Estimated by a model fitted to DFT

ML-estimated HSE06 run on wurtzite AlN in P63mc, 1NN complex of the Sc_Al substitutional defect with the Fe_Al substitutional defect (remark: shallow levels aren't counted) finished: ε(0/-1) above the valence band maximum = 3.29 eV
surrogate HSE06 run on rutile GeO2, Mo-on-Ge substitution immediately neighbouring F occupying one O site (remark: shallow levels aren't counted) finished: transition level for +2/+1 relative to the VBM = 2.37 eV
surrogate HSE06 run on α-quartz SiO2, nearest-neighbor pair of Si on the O site and substitutional C on the O sublattice (remark: shallow levels aren't counted) finished: transition level above valence band (+2/+1) = 2.43 eV
surrogate HSE06 run on InGaAs2, interstitial Pd atoms [+2], ordered zinc-blende finished: kinetic barrier to long-range diffusion = 0.53 eV
ML-HSE06 run on TiO2 in I41/amd, Mo_Ti with a neighbouring V_Ti with charge -2, anatase finished: hopping barrier for long-range diffusion = 2.73 eV
surrogate HSE06 run on θ-Al2O3, nearest-neighbour configuration of a single K interstitial and one Li atom in an interstitial position (remark: shallow levels aren't counted) finished: +2/0 level relative to the VBM = 5.5 eV
ML-HSE06 run on monoclinic HfO2, complex of the N_i defect and a single N atom replacing O at nearest-neighbour separation finished: energy gain upon N_O(-1) + N_i(+2) → N_O–N_i(+1) = 1.96 eV
estimated HSE06 run on β-Si3N4, Al at a site normally held by Si directly beside Ca on the Si sublattice (remark: shallow levels aren't counted) finished: ε(0/-1) − E_V = 1.07 eV
ML-predicted HSE06 run on wurtzite GaN, Hf in place of one Ga atom paired with O in place of one N atom (remark: shallow levels aren't counted) finished: +2/0 level, VBM-referenced = 3.06 eV
ML-predicted HSE06 run on germanium, interstitial Ge beside a Te_Ge substitution (remark: shallow levels aren't counted) finished: transition level above valence band (+1/0) = 0.65 eV
estimated HSE06 run on silicon, Be_i-Fe_i pair finished: binding energy, neutral complex from neutral partners = 0.63 eV
ML-HSE06 run on zinc-blende AlAs, C-on-As substitution as a nearest neighbour of Nb at a site normally held by Al (remark: shallow levels aren't counted) finished: transition level above valence band (+1/0) = 0.98 eV
estimated r2SCAN run on zinc-blende GaP, N_int [+1] finished: migration barrier = 1.38 eV
ML-estimated HSE06 run on orthorhombic Si2N2O, single C atom replacing N in the first coordination shell of Ca on the Si sublattice (remark: shallow levels aren't counted) finished: 0/-1 thermodynamic level (from VBM) = 1.85 eV
ML-HSE06 run on ZnS in F-43m, As migration by the vacancy mechanism, zinc-blende, on S's site, paired with a vacancy of S, charge +1 finished: kinetic barrier to long-range diffusion = 1.89 eV
surrogate HSE06 run on bixbyite In2O3 in Ia-3, interstitial C next to interstitial F finished: binding energy (positive if they attract) (C_i(+2) + F_i(-1) → C_i–F_i(+1)) = 1.22 eV
ML-estimated HSE06 run on InGaZnO4 in P2/m, Ag replacing a Zn atom next to Al at a Zn site, an ordered alloy finished: binding energy of the pair in charge state +1 = 0.15 eV
estimated HSE06 run on 3C-SiC in F-43m, Ru atom occupying a C site beside N at a Si site finished: energy lowering upon pairing, N_Si(+1) + Ru_C(+2) → N_Si–Ru_C(+3) = 0.85 eV
estimated HSE06 run on Ga2O3, Ni in interstitial configuration, q = 0, β-phase finished: diffusion barrier = 0.38 eV
surrogate HSE06 run on 2H-MoS2 in P63/mmc, one H atom in an interstitial position adjacent to Si on the Mo sublattice finished: binding energy evaluated at the valence band's top = 0.8 eV
ML-estimated HSE06 run on cubic diamond (C), complex of an extra C atom between lattice sites and an interstitial Cu atom at nearest-neighbour separation (remark: shallow levels aren't counted) finished: ε(0/-1) measured down from the conduction band edge = 1.81 eV
ML-predicted HSE06 run on 2H-WSe2 in P63/mmc, one Ge atom in place of a host W atom with an interstitial Co atom as its nearest neighbour finished: charge-neutral pair binding energy = 1.47 eV
ML-HSE06 run on baddeleyite (ZrO2), one Ti atom in place of a host Zr atom directly beside the Sn-on-Zr substitution finished: complex binding energy with E_F at mid-gap = 0.11 eV
ML-predicted r2SCAN run on wurtzite BeO, C on the O site paired with a O vacancy with charge +2 finished: activation energy for migration = 2.76 eV
surrogate HSE06 run on zinc-blende InP in F-43m, Ga substituting for P paired with Sc at a site normally held by In at nearest-neighbour distance finished: equilibrium binding energy at the conduction band's bottom = -0.06 eV
ML-estimated HSE06 run on wurtzite ZnO in P63mc, Cl substituting for O paired with Si substituting for O (remark: shallow levels aren't counted) finished: ε(+3/+1) − E_V = 0.55 eV
surrogate HSE06 run on ZrSiO4 in I41/amd, +2 state of interstitial Cd, zircon-type finished: migration barrier = 0.21 eV
ML-r2SCAN run on SrTiO3 in I4/mcm, W on interstitial sites in charge state +4, tetragonal finished: long-range migration barrier = 2.38 eV
estimated HSE06 run on cubic Y2O3 in Ia-3, Nb_Y-C_i complex (remark: shallow levels aren't counted) finished: +1/0 charge-state transition energy above the VBM = 3.09 eV
ML-estimated HSE06 run on HfZrO4 in Pc, Ag on the Hf sublattice and La occupying one Zr site on neighbouring sites, an ordered alloy finished: complex binding energy, Ag_Hf(-2) + La_Zr(-1) → Ag_Hf–La_Zr(-3) = 0 eV
surrogate HSE06 run on bulk hexagonal BN, Ge on B's site next to interstitial Cu finished: Fermi-level-dependent binding energy at the valence band's top = -1.46 eV
ML-predicted HSE06 run on ZB GaAs, extra, interstitial Co atom next to interstitial H finished: complex binding energy with E_F at mid-gap = 0.4 eV